Estimates from a network trained on simulations for possibly hypothetical materials:

We ran ML-r2SCAN+rVV10 with HSE06 band edges on the Ir (111)–GaN (11−20) (wurtzite structure) interface and found that its electron Schottky barrier is 1.53 eV. When BaCaNbAlO₆ (I4/m, #87) is calculated with ML-r2SCAN+U (remark: without LO-TO splitting), the highest optical phonon frequency at Γ is 850 1/cm. We ran ML-r²SCAN on a dilute Bi dopant in ω-Hf and found that its solution enthalpy referenced to the pure solute element is -0.14 eV. When Pm-3m PrHg (100) on top of P6₃mc GaN (10-10), coincidence cell 2 is calculated with ML-r2SCAN+rVV10 (remark: this method failed a lab check), the separation work is 2.57 J m-2. When the Nb (110)–LiGaO₂ (100) (β-NaFeO2 structure) interface is calculated with ML-r2SCAN+rVV10 with HSE06 band edges, the electron Schottky barrier is 0.94 eV. When monolayer PtSe2 on PtTe is calculated with ML-r2SCAN+rVV10, the unrelaxed work of adhesion is 0.35 J m-2. When the (21-34) face of Zr₂WAl₃ (R-3m, #166) is calculated with ML-GGA-PBEsol, the workfunction is 3.96 eV. We ran ML-r²SCAN on Al₄Ni₉B₂₈Os₆ (P-6c2, #188) and found that its formation energy is -0.18 eV/atom. We ran ML-r2SCAN and r2SCAN+rVV10 on BaAlGa₃Te₆ (I4/m, #87) and found that its static dielectric constant is 13.3. We ran ML-r2SCAN+U on Ra₆MnCr₁₈CdSe₈O₂₈ (P-1, #2) and found that its bulk modulus K is 96 GPa. When TiMoSe₂S₂ (P3m1, #156) is calculated with ML-HSE, the predicted E_gap is 0.04 eV. We ran ML-r²SCAN on H-doped Ir at 400 K and found that its grain-boundary segregation free energy ΔG_seg is -0.62 eV. When KSrRhH₆ (F-43m, #216) is calculated with ML-r²SCAN, the electron effective mass is 0.66 m_0. We ran ML-PBEsol+U on GeCrO₃ (R-3, #148) and found that its static dielectric constant is 11.7. When Mg substituting for Cu (Mg_Cu) in BaYCuSe₃ (Cmcm, #63) is calculated with ML-r2SCAN+rVV10 with HSE06 band edges (remark: further charges may be stable), the (0/+1) donor level above the valence band is 1.73 eV. When amorphous Hf47Al26Cr19Nb8 oxide is calculated with ML-r2SCAN with HSE06's shift (remark: a learned potential made the glass; this method failed a lab check), the predicted Tauc band gap is 3.99 eV. When Ca₀.₄₇Si₀.₃₈Al₀.₁₅O₁.₄₅₅ glass is calculated with ML-r2SCAN+rVV10 (remark: a learned potential made the glass), the Young's modulus (Y) is 76 GPa. When a NiSi₂/ZnO (10-10) Schottky contact is calculated with ML-r2SCAN with HSE06 band edges (remark: this method failed a lab check), the electron Schottky barrier is -0.12 eV. When Ge₆₈Sb₂₄Te₈ glass is calculated with ML-r2SCAN+rVV10 (remark: a learned potential made the glass), the Young's modulus (Y) is 54 GPa. We ran ML-r2SCAN+rVV10 on CdTe₂ (P1, #1) and found that its formation energy is -0.26 eV/atom. We ran ML-r2SCAN+rVV10 on Ba₃AlCuSe₂S₅ (P-1, #2) (at a temperature of 300 K) and found that its kL (no isotope scattering) is 0.84 W/m-K. When CdIn₂S₄ (P-3m1, #164) is calculated with ML-GW (G₀W₀@r2SCAN), the predicted E_gap is 1.56 eV. When N-doped Pt at 550 K is calculated with ML-r²SCAN, the grain-boundary segregation free energy ΔG_seg is -0.39 eV. When the (01-13) face of Ti₃Zr (P-3m1, #164) is calculated with ML-GGA-PBEsol, the γ_surf is 1.97 J m-2.